Values estimated by a neural network for real and hypothetical materials (not simulated directly):

With ML-DFT (r2SCAN), we obtain for monoclinic Hf5Ni4 (#12) an E_f of -0.38 eV atom⁻¹. With ML-DFT (r2SCAN), we obtain for Ac6Y4Ga6Sn18Pt3 (Cmmm) an E_f of -0.70 eV atom⁻¹.